Surrogate-model predictions

Formula & Symmetry & System & Theory & Remark & Result \\
\hline
θ-Al2O3 & - & interstitial ruthenium diffusion, q = +2 & surrogate r²SCAN & - & migration barrier 1.11 eV \\
HfO2 & Pca21 & interstitial Li next to interstitial N & ML-predicted HSE06 & shallow levels aren't counted & trap level Et − Ev (4+/3+) 1.2 eV \\
rutile SnO2 & P42/mnm, no. 136 & (Mg_Sn–Zn_Sn) defect complex & estimated HSE06 & shallow levels aren't counted & trap level Et − Ev (0/1-) 1.08 eV \\
bixbyite In2O3 & Ia-3, no. 206 & (As_In–Hf_In) defect complex & ML-estimated HSE06 & - & binding energy for n-type limit, EF = Ec (energy released on pairing) 0.25 eV \\
wurtzite ZnO & P63mc & Si on O's site next to interstitial Na & surrogate HSE06 & - & binding energy for neutral defects (energy released on pairing) 0.31 eV \\
hexagonal BN & - & (C_N–Sb_B) defect complex & surrogate HSE06 & - & binding energy for (C_N–Sb_B)[1-] formed from C_N[1-] + Sb_B[0] (energy released on pairing) 1.02 eV \\
4H-SiC & - & (Au_Si–Be_Si) defect complex & ML-estimated HSE06 & - & binding energy for p-type limit, EF = Ev (energy released on pairing) 0.68 eV \\
diamond-cubic Ge & - & selenium–vacancy pair moving on the germanium sublattice, q = -1 & ML-predicted r²SCAN & - & migration barrier 1.16 eV \\
2H-MoS2 & P63/mmc & Br on S's site next to W on Mo's site & estimated HSE06 & - & binding energy for neutral defects (energy released on pairing) -0.06 eV \\
diamond-cubic Si & - & interstitial gallium diffusion, q = 0 & ML-estimated HSE06 & - & migration barrier 1.41 eV \\
rocksalt TiC & - & indium–vacancy pair moving on the carbon sublattice & ML-predicted r²SCAN & - & migration barrier 5.25 eV \\
HfZrO4 & Pc & La on Hf's site next to interstitial Cu, an ordered alloy & ML-predicted HSE06 & - & binding energy for (La_Hf–Cu_i)[0] formed from La_Hf[1-] + Cu_i[1+] (energy released on pairing) 0.32 eV \\
cuprite Cu2O & - & interstitial antimony diffusion, q = +5 & estimated r²SCAN & - & migration barrier 1.35 eV \\
wurtzite BeO & - & (Re_Be–N_i) defect complex & estimated HSE06 & - & binding energy for (Re_Be–N_i)[2+] formed from Re_Be[2+] + N_i[0] (energy released on pairing) 2.16 eV \\
monoclinic ZrO2 & P21/c & Y on Zr's site next to interstitial Cu & estimated HSE06 & shallow levels aren't counted & trap level Et − Ev (1+/0) 2.59 eV \\
wurtzite GaN & P63mc & C on Ga's site next to F on N's site & ML-HSE06 & shallow levels aren't counted & trap level Et − Ev (3+/1+) 1.98 eV \\
rocksalt MgO & - & (Al_Mg–C_O) defect complex & surrogate HSE06 & - & binding energy for (Al_Mg–C_O)[5+] formed from Al_Mg[1+] + C_O[4+] (energy released on pairing) -1.05 eV \\
ordered crystalline InGaZnO4 & - & interstitial niobium diffusion, q = +3 & estimated r²SCAN & - & migration barrier 1.51 eV \\
monoclinic Ga2O3 & - & (Cl_O–Nb_Ga) defect complex & ML-predicted HSE06 & shallow levels aren't counted & trap level Et − Ev (2+/1+) 3.01 eV \\
hexagonal La2O3 & - & niobium–vacancy pair moving on the lanthanum sublattice, q = -1 & estimated HSE06 & - & migration barrier 2.06 eV \\
wurtzite AlN & P63mc, no. 186 & (Ca_Al–Fe_Al) defect complex & ML-predicted HSE06 & - & binding energy for neutral defects (energy released on pairing) 0.44 eV \\
beta-Si3N4 & P63/m & Mn on Si's site next to a vacancy of Si & estimated HSE06 & - & binding energy for neutral defects (energy released on pairing) 1.75 eV \\
alpha-quartz SiO2 & P3221 & Cu on Si's site next to interstitial F & ML-estimated HSE06 & - & binding energy for (Cu_Si–F_i)[1-] formed from Cu_Si[1-] + F_i[0] (energy released on pairing) 1.48 eV \\
C & Fd-3m, no. 227 & (Al_C–Cr_i) defect complex & estimated HSE06 & shallow levels aren't counted & trap level Et − Ev (1+/0) 3.06 eV \\